A fitted model's guesses for materials that may not exist (not simulated directly):

We ran ML-r²SCAN with HSE06 band edges on a vacancy on the Si sublattice in tetragonal Ca2GeSiP4 (I-4) (remark: further charges may be stable) and found that its (+/0) donor level above the valence band is 0.6 eV. We ran ML-DFT-HSE06 on S on As's site in FeSi4As4 (P1) (remark: further charges may be stable) and found that its (+/0) donor level above the valence band is 1.7 eV. When a H interstitial defect in hexagonal yttrium oxide (P6122) is calculated with ML-r²SCAN with HSE06 band edges (remark: further charges may be stable), the (+/0) donor level above the valence band is 3.5 eV. We ran ML-r²SCAN+rVV10 with HSE06 band edges on S-site Cl in orthorhombic Ba2TiS4 (Pnma) (remark: further charges may be stable) and found that its (+/0) donor level above the valence band is 2.4 eV. When P-site Se in hexagonal SrCaP2 (P-62m) is calculated with ML-DFT-HSE06 (remark: further charges may be stable), the (+/0) donor level above the valence band is 0.2 eV. When interstitial Ba in orthorhombic BaMg2S3 (Cmcm) is calculated with ML-DFT-HSE06 (remark: further charges may be stable), the (+/0) donor level above the valence band is 3.2 eV. We ran ML-r²SCAN with HSE06 band edges on Ga on Mg's site in Cu2MgO4 (I41/a) (remark: further charges may be stable) and found that its (+/0) donor level above the valence band is 2.0 eV. We ran ML-r²SCAN with HSE06 band edges on interstitial Lu in tetragonal Lu2Zn2O5 (I41/a) (remark: further charges may be stable) and found that its (+/0) donor level above the valence band is 4.1 eV. We ran ML-DFT-HSE06 on P-site C in orthorhombic Sr3AlP3 (Cmce) (remark: further charges may be stable) and found that its (+/0) donor level above the valence band is 0.3 eV. We ran ML-DFT-HSE06 on interstitial H in MgHfO3 (Pnma) (remark: further charges may be stable) and found that its (+/0) donor level above the valence band is 4.7 eV. When Hf-site Ti in rhombohedral CaBi2HfO6 (R3) is calculated with ML-r²SCAN with HSE06 band edges (remark: further charges may be stable), the (+/0) donor level above the valence band is 0.7 eV. When interstitial Ti in NASICON-type calcium titanium phosphate is calculated with ML-DD-RSH-CAM (remark: further charges may be stable), the (+/0) donor level above the valence band is 6.1 eV.